# Neural-network predictions

| Crystal | Space group | Functional | Hole mass [m0] |
|---|---|---|---|
| CsKAgSb | P21/m | ML-r²SCAN+rVV10 | 2.65 |
| FeC₄AsH₁₂Br₄ | Pc, #7 | ML-r²SCAN+rVV10 | 5.0 |
| C₁₅H₁₃Cl₄Te₃Zn | P2₁/c, #14 | ML-r²SCAN+rVV10 | 2.92 |
| NaTlW₂O₈ | C2/c, #15 | ML-r²SCAN+U | 3.4 |
| Mg₃Zr₂O₅(OH)₄ | P31m, #157 | ML-r²SCAN+rVV10 | 3.10 |
| Ta₂O₅ | C2/m, #12 | ML-r²SCAN+rVV10 | 2.58 |
| HfH₄C₅S₄O₃ | P1̄, #2 | ML-r²SCAN+rVV10 | 3.4 |
| Ga2ZrO5 | C2/c | ML-r2SCAN | 2.71 |
| Sr₂MnWO₆ | Fm3̄m, #225 | ML-r²SCAN+U | 3.5 |
| Li3SrCrN3 | R-3 | ML-r2SCAN | 4.4 |
| CaFe₄V₂O₁₂ | R3m, #160 | ML-r²SCAN+U | 3.6 |
| SrAl₂Te₄ | P4/nbm, #125 | ML-r²SCAN+rVV10 | 0.65 |